Estimates for ideal, clean interfaces

ML-estimated r²SCAN+rVV10 gives an Ag(111)/La-ended La$_2$SiO$_5$(010) (X1 oxyorthosilicate structure) stack (remark: this method failed a lab check: a work of adhesion's change between two substrates) an ideal work of separation (W$_{sep}$) of 0.88 J/m².
ML-estimated r²SCAN+rVV10 predicts that the V$_2$AlC(10$\bar{1}$0)/Cu$_2$GeTe$_3$(010) interface has a separation work of 1.08 J/m².
ML-estimated r²SCAN+rVV10 predicts that the Pd$_{13}$Te$_3$(100)/LaSF(001) interface (remark: this method failed a lab check: work of separation) has a separation work of 1.55 J/m².
ML-estimated r²SCAN+rVV10 gives the δ-NbN(100)/ZnF$_2$(100) interface (remark: this method failed a lab check: work of separation) a separation work of 1.48 J/m².
ML-estimated r²SCAN+rVV10 predicts that the WC(10$\bar{1}$0)/KTbS$_2$(0001) interface (remark: this method failed a lab check: work of separation) has a separation work of 0.42 J/m².
ML-estimated r²SCAN+rVV10 predicts that the PdCoO$_2$(0001)/Ti$_3$Se$_4$(10$\bar{1}$0) interface has a separation work of 2.95 J/m².
ML-estimated r²SCAN+rVV10 gives the Ge$_2$Sb$_2$Te$_5$(0001)/TiO$_2$(101) (I4$_1$/amd) interface a separation work of 0.27 J/m².
ML-estimated r²SCAN+rVV10 predicts that the ErMg(111)/hexagonal MoTe$_2$(0001) interface (remark: this method failed a lab check: work of separation) has a separation work of 1.62 J/m².
ML-estimated r²SCAN+rVV10 gives P63/mmc Mg(0001) on P-3m1 BaMg2Sb2(0001) (remark: this method failed a lab check: work of separation) a separation work of 0.71 J/m².
ML-estimated r²SCAN+rVV10 predicts that the Ba$_2$ZnAs$_2$(010)/SnO$_2$(110) interface has a separation work of 1.32 J/m².
ML-estimated r²SCAN+rVV10 predicts that P-6m2 NbN(10-10) on I4/mmm Pt2Si(100) has a separation work of 1.85 J/m².
ML-estimated r²SCAN+rVV10 predicts that the Al(110)/LaSe(100) interface has a separation work of 1.07 J/m².